Estimates, from a fitted model

Product: trigonal Mn3Ge1.9Sn0.1Se6 [P-31c, No. 163]
ML-estimated energy gap: 0.75 eV
A: Ba4Cl14Pd3 has an ML-estimated highest phonon frequency of 336 cm^-1.
cubic Zr0.2W0.8C0.91 (Fm-3m, No. 225), ML-estimated work function: 4.7 electron volts (RT)
The room-temperature ML-estimated electron affinity of Zr0.324Hf0.486Se2 is 4.57 eV.